Surrogate-model predictions (not calculations):

Calculations on non-crystalline Sn$_{29}$As$_{47}$S$_{24}$ with ML-r2SCAN+rVV10 (remark: a learned potential made the glass) yield a volumetric mass density of 4.9 g cm⁻³. Calculations on non-crystalline (SiO$_2$)$_{0.544}$(TeO$_2$)$_{0.344}$(Al$_2$O$_3$)$_{0.111}$ with ML-r2SCAN+rVV10 (remark: a learned potential made the glass) yield a volumetric mass density of 3.5 g cm⁻³. With ML-r2SCAN+rVV10, we obtain for amorphous La58Hf33Te5Pb4 oxide (remark: a learned potential made the glass) a volumetric mass density of 7.2 g cm⁻³. Calculations on non-crystalline (TiO$_2$)$_{0.864}$(Al$_2$O$_3$)$_{0.085}$(Ta$_2$O$_5$)$_{0.051}$ with ML-r2SCAN+rVV10 (remark: a learned potential made the glass) yield a volumetric mass density of 4.3 g cm⁻³. Calculations on non-crystalline (GeO$_2$)$_{0.675}$(Al$_2$O$_3$)$_{0.205}$(SiO$_2$)$_{0.12}$ with ML-r2SCAN+rVV10 (remark: a learned potential made the glass) yield a volumetric mass density of 3.5 g cm⁻³. Calculations on non-crystalline (SiO$_2$)$_{0.97}$(CaO)$_{0.03}$ with ML-r2SCAN+rVV10 (remark: a learned potential made the glass) yield a volumetric mass density of 2.2 g cm⁻³. With ML-r2SCAN+rVV10, we obtain for amorphous Zr44Lu24Hf23Ti9 oxide (remark: a learned potential made the glass) a volumetric mass density of 7.2 g cm⁻³. Calculations on non-crystalline (SiO$_2$)$_{0.76}$(BaO)$_{0.24}$ with ML-r2SCAN+rVV10 (remark: a learned potential made the glass) yield a volumetric mass density of 3.2 g cm⁻³. Calculations on non-crystalline Si$_{0.5}$Y$_{0.47}$Al$_{0.03}$O$_{0.57}$N$_{0.787}$ with ML-r2SCAN+rVV10 (remark: a learned potential made the glass) yield a volumetric mass density of 4.2 g cm⁻³. Calculations on non-crystalline (WO$_3$)$_{0.43}$(TeO$_2$)$_{0.3}$(SiO$_2$)$_{0.27}$ with ML-r2SCAN+rVV10 (remark: a learned potential made the glass) yield a volumetric mass density of 5.0 g cm⁻³. Calculations on amorphous Al49Bi38La13 oxide with ML-r2SCAN+rVV10 (remark: a learned potential made the glass) yield a volumetric mass density of 6.1 g cm⁻³. With ML-r2SCAN+rVV10, we obtain for non-crystalline Si$_{0.64}$B$_{0.29}$Al$_{0.07}$O$_{1.279}$N$_{0.361}$ (remark: a learned potential made the glass) a volumetric mass density of 2.3 g cm⁻³. Calculations on amorphous Hf56Co44 oxynitride with 42% N with ML-r2SCAN+rVV10 (remark: a learned potential made the glass) yield a volumetric mass density of 8.6 g cm⁻³. With ML-r2SCAN+rVV10, we obtain for non-crystalline (ZnO)$_{0.494}$(GeO$_2$)$_{0.356}$(B$_2$O$_3$)$_{0.086}$(In$_2$O$_3$)$_{0.063}$ (remark: a learned potential made the glass) a volumetric mass density of 4.9 g cm⁻³. With ML-r2SCAN meta-GGA, we obtain for a-Ta$_{42}$Ti$_{35}$B$_{23}$ (remark: a learned potential made the glass) a volumetric mass density of 10.4 g cm⁻³. Calculations on non-crystalline Si$_{0.37}$B$_{0.26}$La$_{0.19}$Al$_{0.18}$O$_{0.674}$N$_{0.674}$ with ML-r2SCAN+rVV10 (remark: a learned potential made the glass) yield a volumetric mass density of 3.6 g cm⁻³.